At the ML-r²SCAN level, C2Pd2TaTi3 (space group P3m1) shows an estimated energy band gap of 0.00 eV. According to ML-r²SCAN+rVV10, glassy SnTeS (atomic ratio Sn:Te:S = 7:70:23) (remark: a learned potential made the glass) has an energy of formation of 0.05 eV per atom.